Estimated by a model fitted to DFT

1. Cmcm CrB (010) on a Pm-3m LuPd (100) substrate: ML-r2SCAN+rVV10 interface separation energy 3.97 J/m^2
2. Fd-3m Ge (111) on a R-3m RbYS2 (11-20) substrate: ML-r2SCAN+rVV10 interface separation energy 0.99 J/m^2
3. Fm-3m Li3Sb(111) on R-3c Al2O3(01-12): ML-r2SCAN+rVV10 interface separation energy 1.07 J/m^2
4. Fd-3m NdMg2(111) on P-3m1 SrZn2As2(0001): ML-r2SCAN+rVV10 (remark: this method failed a lab check: work of separation) interface separation energy 1.88 J/m^2
5. Pm-3m ZrIr3(100) on P63/mmc Ru(10-11): ML-r2SCAN+rVV10 interface separation energy 5.71 J/m^2
6. F-43m NiMnSb (111) on a Pm-3m Ti3AlN (100) substrate: ML-r2SCAN+rVV10 interface separation energy 3.08 J/m^2
7. P6222 NbSi2(0001) on I4/mcm Co2B(211): ML-r2SCAN+rVV10 interface separation energy 4.1 J/m^2
8. P6_3/mmc BaNiO3 (11-20) on a Fm-3m LuN (100) substrate: ML-r2SCAN+rVV10 interface separation energy 1.43 J/m^2
9. P63/mmc Ho(10-11) on C2/m NbAs2(20-1): ML-r2SCAN+rVV10 interface separation energy 3.29 J/m^2
10. Pm-3n W(111) on P63/mmc AlTi4N3(0001): ML-r2SCAN+rVV10 interface separation energy 5.2 J/m^2
11. Im-3m Li (110) on a Fm-3m BaSe (100) substrate: ML-r2SCAN+rVV10 (remark: this method failed a lab check: work of separation) interface separation energy 0.49 J/m^2
12. I4/mmm Pa(110) on I4/mcm Cr5B3(001): ML-r2SCAN+rVV10 interface separation energy 5.08 J/m^2
13. Pm-3m ZrRh3 (111) on a P6_3/mmc La (0001) substrate: ML-r2SCAN+rVV10 interface separation energy 3.66 J/m^2
14. CuZn (110) in contact with LiCl (110): ML-r2SCAN+rVV10 (remark: this method failed a lab check: a work of adhesion's change between two substrates) work of interfacial separation per unit area 0.41 J/m^2
15. P6_3/mmc AuSn (10-10) on a P4_2/n Zr3Si (100) substrate: ML-r2SCAN+rVV10 interface separation energy 2.87 J/m^2
16. Fd-3m HfMo2 (110) on a Fd-3m Ca2Nb2O7 (110) substrate: ML-r2SCAN+rVV10 (remark: this method failed a lab check: work of separation) interface separation energy 2.11 J/m^2